Machine-learning estimates for known or invented materials.

C14H32N6 (P-1, No. 2), N vacancy (V_N) by ML-r2SCAN+rVV10 with HSE06 band edges (remark: further charges may be stable) → transition level above valence band (0/-1) 4.07 eV
monoclinic double perovskite Sr2ScNbO6, Sr-on-Sc antisite (Sr_Sc) by ML-r2SCAN with HSE06 band edges (remark: further charges may be stable) → transition level above valence band (0/-1) 0.99 eV